Estimates only: a machine-learned model predicted what each named method would give, and no value below is a calculation or measurement. Some random noise has been added.

The ML-HSE06 hybrid DFT data give the complex binding energy (isolated defects minus complex) for neutral pair from neutral constituents for the H-Ag pair (H$_{\mathrm{O}}$–Ag$_{\mathrm{i}}$) in wurtzite beryllium oxide as 6.66 eV.
ML-r²SCAN+rVV10 puts the relaxed interfacial work of separation for Ti-terminated Ti2AlC (0001) covered first with 1.2e15 atoms/cm² of sulfur and then with titanium nitride (001) (remark: this method has passed no lab check, and failed one on pairs that react) at 1.26 J/m^2.
Based on ML-r²SCAN+rVV10, the relaxed work of separation (cost per unit area of detaching the film, with the impurity on the more favourable face) for silver (001) on β-gallia-structured gallium oxide (100) with 5.7 atoms of zirconium per square nanometre between them (remark: this method failed a lab check: a work of adhesion's change between two substrates) is estimated at 1.8 J/m^2.
For reference, the ML-r2SCAN meta-GGA segregation energy (energy change on moving the dopant from inside the semiconductor to its most stable interface site) for one titanium atom in an interstitial position at the interface that SiGe (100) forms with dimolybdenum carbide (ζ-Fe2N type) (remark: an idealized interface) is about -3.8 eV.
Entry for substitutional nitrogen on the Se site next to a single sulfur atom replacing Se in 1L molybdenum diselenide: ML-HSE06 hybrid DFT binding energy (cost of moving the two defects far apart, all species neutral) = 0.7 eV.
For the rhenium/SiGe (110) heterointerface hosting the beryllium-on-Si substitution (remark: an idealized interface), the dopant segregation energy (positive if the dopant prefers the semiconductor interior to every interface site) at the ML-r2SCAN meta-GGA level of theory is -1.37 eV.
